Estimated by a model fitted to DFT

| crystal | functional | remark | work per unit area to separate the interface into two free surfaces [J/m2] |
|---|---|---|---|
| film of LiF(100) [Fm3̄m] on Ba₂SnO₄(001) [I4/mmm] | estimated r²SCAN+rVV10 | - | 0.52 |
| film of TlErS₂(0001) [R3̄m] on CdBr₂(0001) [P6₃mc] | estimated r²SCAN+rVV10 | - | 0.18 |
| film of Au(111) [Fm3̄m] on CaNb₂O₄(010) [Pbcm] | estimated r²SCAN+rVV10 | this method failed a lab check: work of separation | 1.53 |
| R-3c Ti2O3(01-12) on Fm-3m Co(100) | estimated r²SCAN+rVV10 | - | 2.58 |
| Pm-3m HfIr3(110) on Pnma SrSnO3(001) | estimated r²SCAN+rVV10 | this method failed a lab check: work of separation | 2.8 |
| film of Ti₈Se₃(001) [C2/m] on Sc₂C(011̄1) [P3̄m1] | estimated r²SCAN+rVV10 | - | 2.33 |
| film of Pt₂Si(101) [I4/mmm] on NiSi(001) [Pnma] | estimated r²SCAN+rVV10 | - | 2.75 |
| film of HfIr₃(100) [Pm3̄m] on Co₂Si(101) [Pnma] | estimated r²SCAN+rVV10 | - | 5.15 |
| film of YGe(001) [Cmcm] on ScB₂(101̄1) [P6/mmm] | estimated r²SCAN+rVV10 | - | 1.97 |
| P-6m2 MoC(10-10) on Pm-3m ScPt(110) | estimated r²SCAN+rVV10 | - | 3.8 |
| film of Ag(100) [Fm3̄m] on Lu₂Si₂O₇(010) [C2/m] | estimated r²SCAN+rVV10 | this method failed a lab check: work of separation | 0.86 |
| film of Ag(111) [Fm3̄m] on Fe(100) [Im3̄m] | estimated r²SCAN+rVV10 | - | 2.37 |